Q: What does ML-DFT (r2SCAN) give for crystalline FeNbC₂/ZrO₂, interfacial oxygen 4.5 nm⁻² (remark: a learned potential made the glass; this method failed a lab check)?
A: The gate electrode EWF is 3.98 eV.

Q: What does ML-DFT (r2SCAN) give for InRe on amorphous ZrO2 with 7 O/nm² between them (remark: a learned potential made the glass; this method failed a lab check)?
A: The gate electrode EWF is 4.62 eV.